1. AgBiCr4O14 (I4): ML-DFT-r2SCAN CBM effective mass 4.9 mₑ
2. amorphous Mo-B-Si (26 at.% B and 10 at.% Si, balance Mo): ML-DFT-r2SCAN (remark: a learned potential made the glass) material density 8.55 g/cm³
3. amorphous Hf14.7La13.2Zr8.8O55.6N7.6: ML-r2SCAN+rVV10 (remark: a learned potential made the glass) material density 7.30 g/cm³
4. ML h-BN contacted by RuAl (110): ML-r2SCAN+rVV10 with HSE06 band edges (remark: this method failed a lab check) electron injection barrier 3.05 eV
5. AlCd2LiO8Sr4 (P-1, no. 2): ML-DFT-r2SCAN incompressibility 88 GPa
6. Td-WTe2 (001) contact to monoclinic YNbO4 (010), lattice match 2: ML-r2SCAN+rVV10 with HSE06 band edges (remark: this method failed a lab check) electron injection barrier 1.51 eV
7. Bi2CrInO6 (R-3, no. 148), (01-12) slab: ML-r2SCAN+U+rVV10 surface energy σ 1.10 J/m2
8. amorphous Al-Ge-O (cation ratio Al:Ge = 90:10): ML-r2SCAN+rVV10 (remark: a learned potential made the glass) elastic modulus 158 GPa